Properties predicted by machine learning for known or invented materials (not simulated directly).

[ML-r²SCAN with HSE06 band edges] Lu5Si3/Si(111) interface, with Ir segregation (remark: this method failed a lab check): n-type barrier height = 0.25 eV
[ML-r²SCAN with HSE06 band edges] Pd2B on CdZnTe2(001) (remark: this method failed a lab check): n-type barrier height = 0.73 eV
[ML-r²SCAN with HSE06 band edges] OsB2/AlN(0001) interface (remark: this method failed a lab check): n-type barrier height = 2.77 eV
[ML-r²SCAN with HSE06 band edges] TaNi2 on β-Ga2O3(-201) (remark: this method failed a lab check): n-type barrier height = -0.04 eV
[ML-r²SCAN with HSE06 band edges] LaIr5/BAs(001) interface (remark: this method failed a lab check): n-type barrier height = 1.29 eV
[ML-r²SCAN with HSE06 band edges] La2Sb on CdZnTe2(001) (remark: this method failed a lab check): n-type barrier height = 0.06 eV
[ML-r²SCAN with HSE06 band edges] Rh2P/Si(110) interface (remark: this method failed a lab check): n-type barrier height = 0.52 eV
[ML-r²SCAN with HSE06 band edges] W5Si3/AlGaN2(0001) interface (remark: this method failed a lab check): n-type barrier height = 1.66 eV
[ML-r²SCAN with HSE06 band edges] Er5Si3 on Si(001), with segregated Zr (remark: this method failed a lab check; 4f levels left out): n-type barrier height = 0.20 eV
[ML-r²SCAN with HSE06 band edges] Sc3RuC4 on AlGaN2(10-10) (remark: this method failed a lab check): n-type barrier height = 1.95 eV
[ML-r²SCAN with HSE06 band edges] MgIn/Ga2AsSb(001) interface (remark: this method failed a lab check): n-type barrier height = -0.01 eV
[ML-r²SCAN with HSE06 band edges] Ag3In/O-terminated diamond(100) interface (remark: this method failed a lab check): n-type barrier height = 3.19 eV
[ML-r²SCAN with HSE06 band edges] Nb3Ga2/Si(100) interface, with S segregation (remark: this method failed a lab check): n-type barrier height = 0.32 eV
[ML-r²SCAN with HSE06 band edges] NbH2 on SiGe(110) (remark: this method failed a lab check): n-type barrier height = 0.58 eV
[ML-r²SCAN with HSE06 band edges] Hf2Ga3/AlN(0001) interface (remark: this method failed a lab check): n-type barrier height = 2.45 eV
[ML-r²SCAN with HSE06 band edges] Hf/F-terminated diamond(100) interface (remark: this method failed a lab check): n-type barrier height = 0.68 eV